Estimates for ideal, clean interfaces

According to surrogate r²SCAN+rVV10, an orthorhombic Pd2B(110)/cubic CeO2(110) junction (remark: this method failed a lab check: work of separation) has an interface separation energy of 1.17 J/m^2.

At the surrogate r²SCAN+rVV10 level, a D03 Fe3Al(100)/MAX-phase Ti2AlN(0001) junction shows an interface separation energy of 4.25 J/m^2.